These notes report only estimates from a machine-learned model of what the named methods would give, not calculations or measurements. Some random noise has been added.

The segregation energy (best interface site versus semiconductor bulk, negative values favour pile-up) obtained with ML-estimated r²SCAN for interstitial Fe at the interface between Pt7Cu (relaxed from COD 9017665) and Si(110) (remark: an idealized interface) is -1.4 eV.
As for the NbGe2/Si(001) heterointerface hosting substitutional N (remark: an idealized interface), the bulk-to-interface segregation energy with ML-estimated r²SCAN comes out at -2.06 eV.
Within ML-estimated r²SCAN, the segregation energy for interstitial Sc at the SiGe(001) face beneath a layer of Pd2Ge (remark: an idealized interface) comes to about -2.86 eV.
This section concerns As on Ge's site next to As on Ge's site in diamond-cubic Ge (Fd-3m), whose binding energy (positive if they attract) (between neutral defects) in ML-estimated HSE06 is 0.3 eV.
Question: For V-terminated V2AlC(0001) (211 MAX structure) covered first with 7.0e14 B atoms per square centimetre and then with Sn(100) (remark: not checked against measurements), what is the impurity-modified work of separation in ML-estimated r²SCAN? Answer: 2.5 J m-2.
For reference, the ML-estimated r2SCAN+rVV10 interfacial work of separation for the Os(0001)/B-terminated TiB2(0001) (aluminium diboride structure) stack with an amount of N equivalent to 0.33 ML between the layers (remark: this method has passed no lab check, and failed one on pairs that react) is about 2.83 J m-2.
The ML-estimated HSE06 result for the E_bind (neutral defects, energy released on pairing) of the Fe-O pair (Feᵢ–O_Si) in zinc-blende Si₀.₅Ge₀.₅ (long-range-ordered alloy) is about 1.4 eV.
Within the ML-estimated r²SCAN approximation, the interfacial dopant segregation energy for NbS on Si(001) with Sb occupying one Si site at the interface (remark: an idealized interface) takes the value -1.01 eV.
For reference, the ML-estimated HSE06 capture energy (drop in energy on adding one neutral interstitial to the neutral cluster) for a dopant-vacancy complex of composition Zn4V in diamond cubic Si (Fd-3m) with Ti at an interstitial site attached is 1.90 eV.
[ML-estimated HSE06] The complex binding energy for neutral defects (isolated defects minus complex) for a Zr_Al-Ni_Al pair in θ-alumina is 1.1 eV.
For a system consisting of In on a host lattice site at an interface site in the CuTe/Si(110) stack (remark: an idealized interface), the ML-estimated r²SCAN bulk-to-interface transfer energy (dopant energy at the best interface site minus that in the semiconductor) is -1.8 eV.
ML-estimated HSE06 puts the E$_{b}$ (neutral pair from neutral constituents, energy cost of separating the pair) for a substitutional cobalt atom next to interstitial cobalt in α-Ge at 1.43 eV.
The complex binding energy (positive if bound) for neutral pair from neutral constituents obtained with ML-estimated HSE06 for Al-site Sc adjacent to N-site H in aluminum nitride (AlN) is 1.3 eV.
The value we adopt for the ML-estimated r²SCAN interfacial segregation energy of an extra Ni atom between lattice sites at the Hf5Ge3/Si(111) interface (remark: an idealized interface) is -1.35 eV.
With ML-estimated r²SCAN, the interfacial work of separation for SrO-terminated SrTiO3(001) (cubic perovskite structure) coated with Mo(110), with H at a dose of 8.2e14 cm^-2 at the boundary (remark: not checked against measurements) is 0.6 J m-2.
In this work, the bulk-to-interface segregation energy for one F atom in an interstitial position at the buried interface of Rh (fcc)-covered Si(001) (remark: an idealized interface) at the ML-estimated r²SCAN level is -1.92 eV.
For the segregation energy (best interface site versus semiconductor bulk, negative values favour pile-up) for a single Al atom replacing Si at an interface site in the VGe2 (CrSi2 type)/SiGe(110) stack (remark: an idealized interface), the ML-estimated r²SCAN value is about -0.7 eV.
